Estimates, from a fitted model

For each compound: ML-estimated band gap [eV]; ML-estimated Debye temperature [K]
Ag2 Ge1 Se4 Zn1 = 1.61 197
Ga0.917In0.083As0.2P0.8 = 2.13 395
PbTe0.55O0.35Se0.02S0.08 (Fm-3m) = 0.66 155
Ba3GaSe3.85Te0.15Cl (I4/mcm) = 2.81 195
S4 Sm1 V1 = 1.51 270
Ca2 Fe1 O6 Sb1 = 2.28 559
Cs2WO0.53Cl5.47 = 1.26 141
Tb1.7Bi0.3S3 = 1.74 275
Mn0.81Zn0.19GeN2 = 2.69 526
Bi0.97RhSSb0.03 = 0.51 293
Xe0.9Ca0.1 (Fm-3m) = 7.45 75.3
K6Ta3.3Nb0.7S22 = 1.96 197
In1.94Zn0.06O3 = 3.53 417
Co2.7Zn0.3SnInS2 = 0.37 355
CeTe1.872Au0.078 = 0.62 193
Si0.75CGe0.25 = 2.87 974
Cl6IP = 2.71 139
ordered BeTe0.5Se0.5 = 3.09 379
BaTiAgSe3 = 0.71 204
O3 Pb2 Se1 Sn2 = 1.11 192
Li0.94Na0.06VO3 = 2.94 431
Fe1 O1 Se1 Y1 = 1.45 284
Sc0.72Ga0.28N = 2.19 694
K0.25Na0.75SnAs = 0.69 223
Br6 Hg3 Pt2 Ti1 = 1.45 117
As4 Co2 Eu1 K6 = 0.68 180
Al0.28In0.04Ga0.6664B0.0136N = 3.75 662
SmBr2.96Cl0.04 = 4.17 167
Cs2 Os1 Pd3 Se6 (Fmmm) = 1.03 131
KSmGe0.97Si0.03Se4 (P21) = 2.23 180
Ge2 Mo3 O18 Pb1 Sr7 = 1.47 401
Ag1 Al2 Ba2 Ga1 S7 = 3.53 261